Machine-learning estimates, not calculations

| Formula | Functional | Remark | Ideal work of separation [J/m²] |
|---|---|---|---|
| Pmmn Cu3Al(001) on Pm-3n V3Sn(110) | ML-estimated r2SCAN+rVV10 | - | 3.8 |
| Nb3Pt(100)/tetragonal MoO2(001) interface | ML-estimated r2SCAN+rVV10 | - | 3.9 |
| TiN(100)/KDyS2(10-14) interface | ML-estimated r2SCAN+rVV10 | this method failed a lab check: work of separation | 0.7 |
| ScPt3(111)/PdCoO2(0001) interface | ML-estimated r2SCAN+rVV10 | - | 4.7 |